Estimated by a model fitted to DFT

We ran ML-predicted r2SCAN+rVV10 on orthorhombic Ir2Si(001) on orthorhombic SrNbO3(101) and found that its work per unit area to separate the interface into two free surfaces is 2.65 J m-2.
We ran ML-predicted r2SCAN+rVV10 on F-43m GaAs(110) on Fd-3m CoAl2O4(110) and found that its work per unit area to separate the interface into two free surfaces is 1.29 J m-2.
When Pb(001) on a Si-terminated W5Si3(110) substrate is calculated with ML-predicted r2SCAN+rVV10 (remark: this method has passed no lab check, and failed one on pairs that react), the reversible work per unit area to separate the interface into two free surfaces is 1.09 J m-2.
We ran ML-predicted r2SCAN+rVV10 on Pmmn RuB2(110) on Cmc21 Sr2Nb2O7(010) (remark: this method failed a lab check: work of separation) and found that its work per unit area to separate the interface into two free surfaces is 1.28 J m-2.
When cubic C(100) on orthorhombic SrBi2Ta2O9(100) is calculated with ML-predicted r2SCAN+rVV10, the work per unit area to separate the interface into two free surfaces is 3.93 J m-2.
We ran ML-predicted r2SCAN+rVV10 on cubic TiC(100) on tetragonal MgSiAs2(101) (remark: this method failed a lab check: work of separation) and found that its work per unit area to separate the interface into two free surfaces is 0.98 J m-2.
We ran ML-predicted r2SCAN+rVV10 on Pnma SrIn2O4(001) on P21/c La2SiO5(100) and found that its work per unit area to separate the interface into two free surfaces is 1.27 J m-2.
We ran ML-predicted r2SCAN+rVV10 on orthorhombic Ag3Sn(001) on trigonal Te(10-10) (remark: this method failed a lab check: work of separation) and found that its work per unit area to separate the interface into two free surfaces is 0.55 J m-2.